(001)-oriented ZnScGaO<sub>4</sub> surface (space group Pmma, #51) by ML-DFT-r2SCAN → specific surface energy 0.95 J m-2
(10-14)-oriented Mg<sub>8</sub>TiSn<sub>7</sub>N<sub>16</sub> surface (space group R-3m, #166) by ML-DFT-r2SCAN → specific surface energy 1.28 J m-2
S3Ca2Si3 (space group Cmcm), (112) surface by ML-DFT-r2SCAN → specific surface energy 0.48 J m-2
(017)-oriented CuGe surface (space group Immm, #71) by ML-DFT-PBEsol → specific surface energy 0.93 J m-2